Estimated by a model fitted to DFT

{"compound": "β-N4Si3", "system": "substitutional germanium on the silicon site adjacent to interstitial lithium", "method": "surrogate HSE06 hybrid DFT", "remark": "shallow levels aren't counted", "transition level above valence band (-1/-3) [eV]": 5.68}
{"compound": "monoclinic GaInO4Zn", "space_group": "No. 10", "system": "substitutional lanthanum on the gallium site adjacent to substitutional nitrogen on the oxygen site, atomically ordered alloy", "method": "estimated HSE06 hybrid DFT", "remark": "shallow levels aren't counted", "transition level above valence band (+2/0) [eV]": 1.23}
{"compound": "rhombohedral AlLaO3", "system": "substitutional calcium on the lanthanum site adjacent to substitutional hafnium on the lanthanum site", "method": "surrogate HSE06 hybrid DFT", "binding energy (positive if they attract) (Ca_La(+1) + Hf_La(+1) → Ca_La–Hf_La(+2)) [eV]": 0.15}
{"compound": "Si-I", "system": "interstitial nitrogen adjacent to a native silicon interstitial", "method": "ML-HSE06 hybrid DFT", "binding energy (positive if they attract) (between neutral defects) [eV]": 3.02}
{"compound": "wurtzite ZnO", "space_group": "P63mc", "system": "Cl on O's site next to interstitial O", "method": "estimated HSE06 hybrid DFT", "binding energy (positive if they attract) (Fermi level at the valence band's top) [eV]": -0.71}
{"compound": "wurtzite AlN", "space_group": "P63mc", "system": "Ca on Al's site next to Te on N's site", "method": "estimated HSE06 hybrid DFT", "binding energy (positive if they attract) (Fermi level at mid-gap) [eV]": 0.77}
{"compound": "trigonal GeO2", "space_group": "No. 152", "system": "Mn_i migration, α-quartz, neutral", "method": "ML-predicted r2SCAN meta-GGA", "migration barrier [eV]": 0.36}
{"compound": "4H-SiC", "space_group": "P63mc", "system": "Pd on Si's site next to Pt on C's site", "method": "surrogate HSE06 hybrid DFT", "binding energy (positive if they attract) (Pd_Si(0) + Pt_C(+2) → Pd_Si–Pt_C(+2)) [eV]": 2.29}
{"compound": "cubic AsGa", "space_group": "No. 216", "system": "Si_i migration, zinc-blende, +4 charge state", "method": "ML-predicted r2SCAN meta-GGA", "migration barrier [eV]": 1.69}
{"compound": "rhombohedral FOY", "space_group": "No. 166", "system": "boron–vacancy pair moving on the yttrium sublattice, rhombohedral, -3 charge state", "method": "ML-estimated HSE06 hybrid DFT", "migration barrier [eV]": 2.3}
{"compound": "α-Al2O3", "system": "substitutional arsenic on the aluminum site adjacent to substitutional tungsten on the aluminum site", "method": "surrogate HSE06 hybrid DFT", "remark": "shallow levels aren't counted", "transition level below conduction band (+2/+1) [eV]": 4.56}
{"compound": "monoclinic O2Zr", "space_group": "No. 14", "system": "Si_i migration, monoclinic, +2 charge state", "method": "ML-r2SCAN meta-GGA", "migration barrier [eV]": 2.6}
{"compound": "tetragonal O2Ti", "space_group": "No. 136", "system": "Cr_i migration, rutile, +6 charge state", "method": "surrogate r2SCAN meta-GGA", "migration barrier [eV]": 0.89}
{"compound": "wurtzite BeO", "space_group": "P63mc", "system": "Ca on Be's site next to a vacancy of O", "method": "surrogate HSE06 hybrid DFT", "binding energy (positive if they attract) (Ca_Be(0) + v_O(+2) → Ca_Be–v_O(+2)) [eV]": 2.55}
{"compound": "beta-Ga2O3", "system": "gallium vacancy adjacent to interstitial lithium", "method": "ML-predicted HSE06 hybrid DFT", "binding energy (positive if they attract) (between neutral defects) [eV]": 4.49}
{"compound": "monoclinic HfO2", "system": "substitutional aluminum on the hafnium site adjacent to substitutional arsenic on the hafnium site", "method": "surrogate HSE06 hybrid DFT", "remark": "shallow levels aren't counted", "transition level above valence band (-2/-4) [eV]": 4.98}